Mn2TeO4 [Fd-3m, No. 227] by ML-r²SCAN+U+rVV10 => predicted band-gap energy 1.55 eV
Lu2Se2S [R-3m, No. 166] by ML-r2SCAN meta-GGA => B_0 26.6 GPa
Ca2Zn2Bi [P4/mbm, No. 127], (201) slab by ML-r2SCAN meta-GGA => surface energy γ 0.63 J m-2
Zn0.1875Cd0.8125Se/Hg0.625Cd0.375S0.875Se0.125 on InP(110) by ML-HSE06 + spin-orbit coupling (remark: this method failed a lab check) => barrier height for electrons going from Zn0.1875Cd0.8125Se to Hg0.625Cd0.375S0.875Se0.125 -0.70 eV
TiNb3O6 [R-3], Cl on O's site, in the growth that favours it most by ML-r²SCAN with HSE06 band edges (remark: further charges may be stable) => midgap formation energy 1.49 eV
BiOCl monolayer on an In (001) electrode by ML-r²SCAN+rVV10 => unrelaxed work of separation W_sep 0.27 J m-2
RbCl (110) (Fm-3m)/AgInO2 (01-12) (R-3m) junction by ML-r²SCAN+rVV10 (remark: this method failed a lab check) => work of separation 0.51 J m-2
Fe6Ag3MoS9 [Imma], (101) surface by an ML model of the study of adsorption in HSE06+D4 (starting from r²SCAN's structures) => hydrogen adsorption energy E_ads at the HSE06-D4 level -0.42 eV
VPd2 contact to BP (001) by ML-r²SCAN with HSE06 band edges (remark: this method failed a lab check) => E_c − E_F at the interface 1.28 eV
junction between InAlN (In content 25%) and AlGaN (Al content 18.75%) grown on In0.0625Al0.9375N(0001) by ML-HSE06 + spin-orbit coupling (remark: this method failed a lab check) => barrier height for holes going from In0.25Al0.75N to Al0.1875Ga0.8125N -0.02 eV
W2Ni8Pt [C2/m] by ML-r2SCAN meta-GGA => predicted band-gap energy 0.00 eV
Mg24HgCa4Ni3O32 [I4/mmm] by ML-r²SCAN+U => shear modulus of elasticity 112 GPa